ML-r2SCAN+rVV10 shifted to the HSE06 gap predicts that Ba4U3I4Br10N2 (space group No. 156) has a direct absorption at 589 nm of 0 per μm.